Surrogate-model predictions

We ran ML-r²SCAN+rVV10 on hexagonal Be(0001) grown on rhombohedral CaGa2As2(10-14) (remark: this method failed a lab check: work of separation) and found that its W_sep is 1.1 J/m2.

We ran ML-r²SCAN+rVV10 on cubic Nb(110) grown on tetragonal Nb5Se4(110) and found that its W_sep is 2.8 J/m2.

We ran ML-r²SCAN+rVV10 on orthorhombic PdGe(111) grown on W(110) (Im-3m) and found that its W_sep is 3.7 J/m2.

We ran ML-r²SCAN+rVV10 on cubic CoAl(110) grown on orthorhombic Si2N2O(110) (remark: this method failed a lab check: work of separation) and found that its W_sep is 1.9 J/m2.

We ran ML-r²SCAN+rVV10 on tetragonal RbAlF4(001) grown on tetragonal AgTaF6(001) and found that its W_sep is 0.6 J/m2.

When cubic PmPo(100) grown on orthorhombic V3B4(110) is calculated with ML-r²SCAN+rVV10, the W_sep is 2.1 J/m2.

We ran ML-r²SCAN+rVV10 on tetragonal TaP(103) grown on orthorhombic TiSi(110) and found that its W_sep is 2.5 J/m2.

We ran ML-r²SCAN+rVV10 on P-3m1 PtSe2(0001) on P63mc GaN(10-10) (remark: this method failed a lab check: work of separation) and found that its W_sep is 0.5 J/m2.